Estimates, from a fitted model

# ML-estimated electron effective mass [m₀]; ML-estimated incompressibility [GPa]; ML-estimated modulus of rigidity [GPa]
Cd2Si, 0.155 63 33
Zn3Co2Sn3As8, 0.251 74 39
K10Na9Bi9Sn2, 0.113 19 9
Zn0.25Cd0.75Se, 0.114 55 18
tungsten triiodide (WI3), 1.68 16 10
Zn4Hf3S10 (I4/mmm), 0.53 59 29
CaP4, 0.71 46 28
Cd1.45In1.045Dy0.055Sn0.45O4, 0.203 160 52